Values estimated by a neural network for known or invented materials.

Calculations on SiGe(110) contacted by VPt2 with ML-r²SCAN with HSE06 band edges (remark: this method failed a lab check) yield an electron barrier of 0.84 eV.
With ML-r²SCAN with HSE06 band edges, we obtain for 3C-SiC(001) contacted by HfGe (remark: this method failed a lab check) an electron barrier of 0.35 eV.
Calculations on AlGaN2(10-10) contacted by Zr3Cu4Si2 with ML-r²SCAN with HSE06 band edges (remark: this method failed a lab check) yield an electron barrier of 1.60 eV.
With ML-r²SCAN with HSE06 band edges, we obtain for cadmium selenide (0001) contacted by Au3In (remark: this method failed a lab check) an electron barrier of 0.06 eV.
With ML-r²SCAN with HSE06 band edges, we obtain for TaS2 on GaN(0001) (remark: this method failed a lab check) an electron barrier of 0.07 eV.
With ML-r²SCAN with HSE06 band edges, we obtain for germanium(001) contacted by Nb3Rh (remark: this method failed a lab check) an electron barrier of 0.52 eV.
Calculations on InGaAs2(001) contacted by YPb3 with ML-r²SCAN with HSE06 band edges (remark: this method failed a lab check) yield an electron barrier of -0.38 eV.
Calculations on 4H-SiC(0001) contacted by holmium with ML-r²SCAN with HSE06 band edges (remark: this method failed a lab check; 4f levels left out) yield an electron barrier of 1.18 eV.
Calculations on gallium nitride (0001) contacted by ditantalum boride with ML-r²SCAN with HSE06 band edges (remark: this method failed a lab check) yield an electron barrier of 0.44 eV.
Calculations on AlGaN2(10-10) contacted by PtIn2 with ML-r²SCAN with HSE06 band edges (remark: this method failed a lab check) yield an electron barrier of 2.30 eV.
With ML-r²SCAN with HSE06 band edges, we obtain for aluminum nitride (000-1) contacted by ScCo2 (remark: this method failed a lab check) an electron barrier of 1.50 eV.
Calculations on InAlP2(110) contacted by MgEr with ML-r²SCAN with HSE06 band edges (remark: this method failed a lab check; 4f levels left out) yield an electron barrier of 0.87 eV.
Calculations on β-Ga2O3(100) contacted by MoAl5 with ML-r²SCAN with HSE06 band edges (remark: this method failed a lab check) yield an electron barrier of -0.04 eV.
Calculations on Cu3Se2 on InAlAs2(001) with ML-r²SCAN with HSE06 band edges (remark: this method failed a lab check) yield an electron barrier of 0.75 eV.
Calculations on silicon(110) contacted by Zr5Ge3, with Al segregated at the interface with ML-r²SCAN with HSE06 band edges (remark: this method failed a lab check) yield an electron barrier of 0.36 eV.
With ML-r²SCAN with HSE06 band edges, we obtain for Ga2AsP(001) contacted by AuSn (remark: this method failed a lab check) an electron barrier of 1.21 eV.